Ba3P2Te2S4 (R-3m), (0001)-oriented surface, from the bulk band edges by ML-hybrid DFT (HSE06) → CBM depth below vacuum 3.93 eV
CaSO4 (Cmcm), (131)-oriented surface, from the bulk band edges by ML-DFT (r2SCAN) → CBM depth below vacuum 0.93 eV
Hf3CoRh2Bi3 (I-4m2), (101) surface, from the bulk band edges by ML-hybrid DFT (HSE06) → CBM depth below vacuum 3.36 eV
Sb2S3 (Pnma), (201)-oriented surface, from the bulk band edges by ML-r²SCAN+rVV10 → CBM depth below vacuum 4.39 eV
Ca4Si3TiO12 (P4/mmm), (101)-oriented surface, from the bulk band edges by ML-hybrid DFT (HSE06) → CBM depth below vacuum 2.69 eV
BaLi2GeS4 (I-42m), (103)-oriented surface, from the bulk band edges by ML-hybrid DFT (HSE06) → CBM depth below vacuum 3.11 eV
Sr6YScB6O18 (R-3), (0001)-oriented surface, from the bulk band edges by ML-hybrid DFT (HSE06) → CBM depth below vacuum -0.38 eV
pyrite-type RuSe2, (100)-oriented surface, from the bulk band edges by ML-DFT (r2SCAN) → CBM depth below vacuum 4.87 eV